| compound | symmetry | system | functional | remark | (+/0) defect level above the top of the valence band [eV] |
|---|---|---|---|---|---|
| Sc2SeS2 | Immm | Cl on S's site | ML-HSE06 | further charges may be stable | 2.11 |
| Na10Si4O13 | P3 | hydrogen interstitial (H_i) | ML-r2SCAN with HSE06 band edges | further charges may be stable | 3.73 |
| nickel zinc oxide Ni5ZnO6 | C2/m | oxygen monovacancy (VO) | ML-r2SCAN with HSE06 band edges | further charges may be stable | 1.95 |
| scandium vanadate | I41/amd | fluorine dopant on an oxygen site (F_O) | ML-HSE06 | further charges may be stable | 2.97 |
| lanthanum yttrium telluride LaYTe3 | Cmcm | iridium dopant on an yttrium site (IrY) | ML-r2SCAN+rVV10 with HSE06 band edges | further charges may be stable | 0.01 |
| strontium zirconium fluoride SrZr2F10 | C2/c | lanthanum dopant on a strontium site (LaSr) | ML-HSE06 | further charges may be stable | 7.16 |
| cesium cadmium plutonium sulfide CsCdPuS3 | Cmcm | tin dopant on a plutonium site (SnPu) | ML-HSE06 | further charges may be stable | 0.80 |
| MgTeAs2 | I-42d | tellurium monovacancy (VTe) | ML-r2SCAN with HSE06 band edges | further charges may be stable | 0.48 |
| gold aluminum telluride AuAlTe2 | Ibam | hydrogen interstitial (H_i) | ML-HSE06 | further charges may be stable | 1.02 |
| CsSbH2Cl8 | P-1 | strontium dopant on a cesium site (SrCs) | ML-HSE06 | further charges may be stable | 2.51 |
| copper vanadium sulfide Cu3VS4 | P-43m | chlorine dopant on a sulfur site (Cl_S) | ML-HSE06 | further charges may be stable | 0.43 |
| CdBiO2Br | Amm2 | bromine monovacancy (VBr) | ML-r2SCAN with HSE06 band edges | further charges may be stable | 2.88 |
| cubic Y2O3 | Ia-3 | Mn substitutional on Y | ML-r2SCAN with HSE06 band edges | further charges may be stable | 2.10 |
| plutonium dioxide | Pca21 | oxygen monovacancy (VO) | ML-HSE06 | further charges may be stable | 2.57 |
| ordered Mg0.75Hg0.25S | Pmn21 | aluminum dopant on a magnesium site (AlMg) | ML-r2SCAN with HSE06 band edges | further charges may be stable | 3.06 |
| ordered Cd0.2Zn0.8O | I-4m2 | carbon dopant on an oxygen site (CO) | ML-r2SCAN with HSE06 band edges | further charges may be stable | 1.28 |